Machine-learning estimates, not calculations

- Pt(111)/rock salt-structured TaN(001) interface: estimated r2SCAN+rVV10 (remark: this method has passed no lab check, and failed one on pairs that react) work of separation 4.34 J m-2
- tetragonal CuAl₂(211)/cubic ThTe(110) interface: estimated r2SCAN+rVV10 work of separation 1.81 J m-2
- rhombohedral LiRhO₂(101̄4)/orthorhombic CaZrO₃(010) interface: estimated r2SCAN+rVV10 work of separation 2.19 J m-2
- TaN(101̄0) (P6̄2m)/monoclinic Sc₂Si₂O₇(110) interface: estimated r2SCAN+rVV10 (remark: this method failed a lab check: work of separation) work of separation 2.48 J m-2